1. Er5Si3 on Ge(110): ML-DFT (r2SCAN) energy per unit interface area -0.56 J/m2
2. ScTa6Ge (scandium tantalum germanide) [No. 210]: ML-r2SCAN, quasi-harmonic to first order mean linear thermal expansion coefficient at 300 K from r2SCAN 6.9 ppm/K